Approximate values from a learned model.

ML-r2SCAN meta-GGA run on crystalline Nb3TaC4 on top of a-HfO2 (remark: a learned potential made the glass) finished: unrelaxed work of separation = 1.69 J/m²
ML-r2SCAN meta-GGA run on crystalline Ni3Ir on amorphous Al2O3 with 2 O/nm² between them (remark: a learned potential made the glass) finished: unrelaxed work of separation = 1.58 J/m²
ML-r2SCAN meta-GGA run on Ni3Si on top of a-HfO2, interfacial oxygen 2 nm⁻² (remark: a learned potential made the glass) finished: unrelaxed work of separation = 2.42 J/m²
ML-r2SCAN meta-GGA run on W3Hf on top of a-HfO2 (remark: a learned potential made the glass) finished: unrelaxed work of separation = 3.45 J/m²
ML-r2SCAN meta-GGA run on crystalline Mo3WN4 on top of a-ZrO2 (remark: a learned potential made the glass) finished: unrelaxed work of separation = 2.41 J/m²
ML-r2SCAN meta-GGA run on largely disordered HfCu on top of a-ZrO2 (remark: a learned potential made the glass) finished: unrelaxed work of separation = 4.26 J/m²
ML-r2SCAN meta-GGA run on InNb on top of a-Al2O3 (remark: a learned potential made the glass) finished: unrelaxed work of separation = 0.52 J/m²
ML-r2SCAN meta-GGA run on La3Pd on top of a-HfO2 (remark: a learned potential made the glass) finished: unrelaxed work of separation = 3.15 J/m²
ML-r2SCAN meta-GGA run on largely disordered Cu3Zr on top of a-HfSiO4, interfacial oxygen 2 nm⁻² (remark: a learned potential made the glass) finished: unrelaxed work of separation = 2.44 J/m²
ML-r2SCAN meta-GGA run on crystalline W3Zn on top of a-Al2O3, interfacial oxygen 7 nm⁻² (remark: a learned potential made the glass) finished: unrelaxed work of separation = 1.74 J/m²
ML-r2SCAN meta-GGA run on crystalline Ti3V on top of a-HfO2 (remark: a learned potential made the glass) finished: unrelaxed work of separation = 4.46 J/m²
ML-r2SCAN meta-GGA run on Bi3Ga on top of a-HfO2 (remark: a learned potential made the glass) finished: unrelaxed work of separation = 0.38 J/m²